Within ML-r2SCAN+rVV10, N9H6O (P212121) is found to have a formation energy per atom of 0.0 eV/atom.
Within ML-r2SCAN+rVV10, La6BiRh2As3 (C2/m) is found to have a rigidity modulus of 27 GPa.
monolayer ZrS2 on Rh(111) was studied in ML-r2SCAN+rVV10, where its work of adhesion W_adh for rigid separation equals 1.9 J/m^2.
amorphous Si0.5Al0.5O1.45N0.2 was studied in ML-HSE06 hybrid DFT (remark: a learned potential made the glass), where its predicted band gap (tail states included) equals 4.8 eV.
Within ML-r2SCAN+rVV10, the (100) surface plane of Hf2TeO5 (C2/c) is found to have an ionization energy of 5.5 eV.
Titanium-site niobium in CaTiSiO5 (C2/c) was studied in ML-HSE06 hybrid DFT (remark: further charges may be stable), where its transition level ε(0/+) measured from the VBM equals 3.9 eV.
CoP5WAu3 (R-3m) was studied in ML-r2SCAN+rVV10, where its rigidity modulus equals 51 GPa.
Fe3Ir (Pm-3n) was studied in ML-r2SCAN, quasi-harmonic to first order, where its r2SCAN-calculated average linear thermal expansivity at T = 300 K equals 9 ppm/°C.
SrLi2Se2 (I4/mcm) was studied in ML-r2SCAN and r2SCAN+rVV10, where its ε(0) equals 11.
Ag4TeO4(SO4) (C2/c) was studied in ML-r2SCAN+rVV10 (remark: without LO-TO splitting), where its top zone-centre optical mode equals 1032 cm^-1.
Ta3Ba on amorphous HfO2 with 7 O/nm² between them was studied in ML-r2SCAN meta-GGA (remark: a learned potential made the glass), where its work of adhesion W_ad for rigid separation equals 2.5 J/m^2.
Within ML-r2SCAN meta-GGA, Ba4Zn4In3Sn2Pt6 (P-31m) is found to have a formation energy per atom of -0.7 eV/atom.
Within ML-r2SCAN on a learned potential's paths, Ti migration by the vacancy mechanism in Ti6Si5 (Ibam) (path: the easiest) is found to have a migration barrier E_m of 2.0 eV.
Gallium-site iron in Lu5GaS9 (P-1) (optimal growth conditions for forming the defect) was studied in ML-r2SCAN with HSE06 band edges (remark: further charges may be stable), where its E_form (E_F at midgap) equals 0.6 eV.
Zn0.8125Mg0.1875Se/In0.5Al0.5P on GaAs(001) was studied in ML-HSE06 with spin–orbit coupling (remark: this method failed a lab check), where its VBO (first layer − the second layer) equals -0.3 eV.
Within ML-r2SCAN meta-GGA, the (110) surface plane of PaCo2Ni3 (Cmmm) is found to have a WF of 4.0 eV.